Approximate values from a learned model for materials that may not exist (not first-principles results).

Calculations on the point defect C_Ga in ordered In₀.₅Ga₀.₅N in Pmc2₁ with ML-DD-RSH-CAM (remark: further charges may be stable) yield a charge-state transition level (+1/0) referenced to the VBM of 1.81 eV.